Within ML-DFT-HSE06, LiZnBeAlS4 [I-4] is found to have an optical dielectric constant of 4.54. Within ML-r2SCAN and r2SCAN+rVV10, dilanthanum tritelluride [Fddd] is found to have an optical dielectric constant of 7.49. Within ML-r2SCANh, Mg2VO4 [I4/mmm] is found to have an optical dielectric constant of 4.21. TaV3F8 [Cc] was studied in ML-DFT-HSE06, where its optical dielectric constant equals 2.94.